Co3Be2B (Cmmm) / ML-r2SCAN / estimated bandgap: 0.00 eV
SiCu(SO4)2 (P21/m) / ML-r2SCAN / estimated bandgap: 1.40 eV